Compound	Symmetry	Functional	Band gap pressure coefficient [meV/GPa]
Cs2NaLuBi2	#72	ML-r2SCAN+rVV10	38
Ca2TiGeO5	#129	ML-r2SCAN meta-GGA	-29
Ga9SbS12	Fm-3m	ML-r2SCAN meta-GGA	15
CaAgScSe3	#17	ML-r2SCAN meta-GGA	-37
Ac2MnHfS6	#14	ML-r2SCAN meta-GGA	-52
AgInSc4Se8	#216	ML-r2SCAN meta-GGA	-12
Ba3PO4N	#14	ML-r2SCAN meta-GGA	25
KIn3Cl6	P21/c	ML-r2SCAN+rVV10	-116